HfSn3O5 (P21/c, no. 14); ML-r²SCAN+rVV10, without spin-orbit coupling, over all directions; electron effective mass: 0.64 m0
Au(111) (Fm-3m)/Ag3PO4(110) (P-43n) junction; ML-r²SCAN+rVV10 (remark: this method failed a lab check); ideal work of separation (W_sep): 1.24 J/m²
crystalline Ti3AlN4/amorphous Al2O3 interface, with 7 interfacial O atoms per nm²; ML-r2SCAN (remark: a learned potential made the glass; this method failed a lab check); effective work function (EWF): 5.77 eV
amorphous Ge58As17Se25; ML-r2SCAN (remark: a learned potential made the glass); total dielectric constant (electronic + ionic): 21.3
MgBeS2 (Pna21, no. 33); ML-r²SCANh; static relative permittivity: 7.0
Sr3Ta6Si4O26 (P-62m, no. 189), substitutional manganese impurity at the silicon site; ML-HSE06 (remark: further charges may be stable); trap level Et − Ev (+1/0): 1.18 eV
Au3FSb (P-1, no. 2); ML-r2SCAN; plasma frequency ωp: 4.17 eV
GaBS3 (C2/m), Mg on B's site; ML-r²SCAN with HSE06 band edges (remark: further charges may be stable); trap level Et − Ev (0/-1): 0.66 eV
GdCrCoSi2(111) surface (P4/nmm, no. 129); ML-r2SCAN; electron work function: 4.01 eV
Ni3B(011) (Pnma)/MgAs4(101) (P41212) junction; ML-r²SCAN+rVV10 (remark: this method failed a lab check); ideal work of separation (W_sep): 2.56 J/m²
C10H14Cl2NiAs2O2 (P-1); ML-r²SCAN+rVV10; shear modulus: 5.7 GPa
In0.3125Ga0.6875As/In0.3125Al0.375Ga0.3125As grown on GaAs(001); ML-HSE06 with spin–orbit coupling (remark: this method failed a lab check); conduction band offset (In0.3125Al0.375Ga0.3125As relative to In0.3125Ga0.6875As): 0.37 eV